ML-r2SCAN+U predicts that tetragonal CrMn<sub>2</sub>O<sub>6</sub> (No. 136) has a predicted band gap volume deformation potential of -2.83 eV.
ML-r2SCAN meta-GGA gives orthorhombic BFN<sub>2</sub>Sr<sub>2</sub> (No. 62) a predicted band gap volume deformation potential of -3.68 eV.